{"formula": "amorphous Ta48Si46Al6 oxynitride with 32% N", "xc": "ML-DFT-HSE06", "remark": "a learned potential made the glass", "estimated band gap E_g including band-tail states [eV]": 3.31}
{"formula": "PtSi(011) on a monoclinic ZrO2(110) substrate", "xc": "ML-r2SCAN+rVV10 with HSE06 band edges", "remark": "this method failed a lab check", "Schottky barrier Φ_n [eV]": 1.23}